Q: What does ML-DFT-r2SCAN give for tetragonal CrMo4W5 in P4/mmm, tetragonal?
A: The bulk over shear modulus is 2.10.